Machine-learning estimates, not calculations

formula & method & remark & work of separation [J/m²] \\
\hline
Mo₂GaC (101̄0)/HoNiSb (110) stack & ML-predicted r2SCAN+rVV10 & this method failed a lab check: work of separation & 1.93 \\
TaIr₃ (110)/ScRh₃ (110) stack & ML-predicted r2SCAN+rVV10 & - & 6.94 \\